Machine-learning estimates, not calculations

| compound | theory | remark | interface separation energy [J m⁻²] |
|---|---|---|---|
| orthorhombic OsP2(010) covered by orthorhombic ScAlO3(110) | surrogate r2SCAN+rVV10 | - | 1.33 |
| antiperovskite K3OI(100) covered by cubic ScB12(100) | surrogate r2SCAN+rVV10 | this method failed a lab check: work of separation | 2.32 |
| bcc Li(100) covered by hexagonal V2AlC(0001) | surrogate r2SCAN+rVV10 | - | 2.13 |
| P-6m2 GaSe(0001) on R-3m TlErS2(0001) | surrogate r2SCAN+rVV10 | - | 0.18 |